MgIn2P2O7 [R32] was studied in ML-r²SCAN, where its effective longitudinal optical phonon frequency equals 36 meV. Mn4MgO9 [P2/c] was studied in ML-r²SCAN, where its effective longitudinal optical phonon frequency equals 71 meV. Within ML-r2SCAN+rVV10 and r2SCAN, AgZn2InSe4 [I-42m] is found to have an effective longitudinal optical phonon frequency of 28 meV. MoO3 [Pna2_1] was studied in ML-r²SCAN, where its effective longitudinal optical phonon frequency equals 76 meV. Within ML-r²SCAN, ZnAlON [R3m] is found to have an effective longitudinal optical phonon frequency of 81 meV. Within ML-r2SCAN+rVV10 and r2SCAN, Ba6SbN3 [Pcca] is found to have an effective longitudinal optical phonon frequency of 31 meV. Fe2GeO4(CO3) [P-1] was studied in ML-r²SCAN, where its effective longitudinal optical phonon frequency equals 67 meV. Within ML-r²SCAN, Sc7Ga(AsO4)8 [I-42m] is found to have an effective longitudinal optical phonon frequency of 68 meV.